Surrogate-model predictions

Ti2O(0001)/CaPtO3(110) by ML-predicted r²SCAN+rVV10 (remark: this method failed a lab check: work of separation) → work of separation 7.74 J/m^2
V2GaC(0001)/Na(110) by ML-predicted r²SCAN+rVV10 → work of separation 1.5 J/m^2
BaNb7O9(001)/SiC(110) [F-43m] by ML-predicted r²SCAN+rVV10 (remark: this method failed a lab check: work of separation) → work of separation 1.86 J/m^2
SnO2(100)/Rb2Se(110) by ML-predicted r²SCAN+rVV10 → work of separation 0.8 J/m^2
Si(110)/NdSF(001) by ML-predicted r²SCAN+rVV10 → work of separation 1.08 J/m^2
ZrB2(0001)/TiAl(101) by ML-predicted r²SCAN+rVV10 → work of separation 5.16 J/m^2
Im-3m W(110) on C2/c V2Se9(110) by ML-predicted r²SCAN+rVV10 (remark: this method failed a lab check: work of separation) → work of separation 2.97 J/m^2
Im-3m Cr(100) on Fm-3m Ir2P(100) by ML-predicted r²SCAN+rVV10 → work of separation 5.58 J/m^2
TiSe(10-10)/Cu2SnTe3(121) by ML-predicted r²SCAN+rVV10 → work of separation 0.88 J/m^2
Au2O3(010)/Cs2PbCl6(110) by ML-predicted r²SCAN+rVV10 → work of separation 0.67 J/m^2
Hf(0001)/AlB2(0001) by ML-predicted r²SCAN+rVV10 → work of separation 5.77 J/m^2
KBr(110)/BaSe(100) by ML-predicted r²SCAN+rVV10 → work of separation 0.37 J/m^2
Bi(0001)/Co2MnGa(110) by ML-predicted r²SCAN+rVV10 → work of separation 1.24 J/m^2
Cs2O(0001)/Rb2SnCl6(110) by ML-predicted r²SCAN+rVV10 → work of separation 0.29 J/m^2
TaN(10-10) [P-62m]/YIr2(110) by ML-predicted r²SCAN+rVV10 → work of separation 4.06 J/m^2
Mg(10-10)/triclinic HfZrO4(001) [baddeleyite (001)] by ML-predicted r²SCAN+rVV10 (remark: this method failed a lab check: work of separation) → work of separation 1.26 J/m^2
cubic C(100)/AuBr(001) by ML-predicted r²SCAN+rVV10 → work of separation 0.45 J/m^2
NbP(001)/SrZnF4(001) by ML-predicted r²SCAN+rVV10 (remark: this method failed a lab check: work of separation) → work of separation 1.39 J/m^2
NbC(100)/Zr5Te6(11-20) by ML-predicted r²SCAN+rVV10 → work of separation 1.65 J/m^2
Ag(100)/Ti2O(0001) by ML-predicted r²SCAN+rVV10 → work of separation 3.19 J/m^2
Pm-3m Pd3Sn(100) on Pm-3m YAg(110) by ML-predicted r²SCAN+rVV10 → work of separation 3.7 J/m^2
Ti3AlN(111)/Na(110) by ML-predicted r²SCAN+rVV10 → work of separation 1.25 J/m^2
TaIr3(110)/Ir3Si(110) by ML-predicted r²SCAN+rVV10 → work of separation 5.58 J/m^2
RhF3(01-12)/MgB9N(0001) by ML-predicted r²SCAN+rVV10 → work of separation 2.73 J/m^2